A fitted model's guesses for possibly hypothetical materials (not simulated directly):

ML-r2SCAN meta-GGA run on ScAuZn (P-62c) finished: elastic constant (C44) = 50 GPa